Surrogate-model predictions

compound & space group & system & method & remark & result \\
\hline
α-Al2O3 & R-3c & B on Al's site next to a vacancy of Al & ML-estimated HSE06 & - & equilibrium binding energy at the valence band's top 0.06 eV \\
polar orthorhombic HfO2 & Pca21 & vacant O site beside substitutional W on the Hf sublattice & ML-estimated HSE06 & shallow levels aren't counted & -1/-2 ionization level above the VBM 4.76 eV \\